Predictions of a model fitted to DFT for possibly hypothetical materials (not calculations):

We ran ML-r²SCAN on Ti₃Al₈GaCo₃B in F4̄3m and found that its elastic stiffness C44 is 101.0 GPa.
When TaRu₆Ge₆ in P6/mmm is calculated with ML-r²SCAN, the elastic stiffness C44 is 78.0 GPa.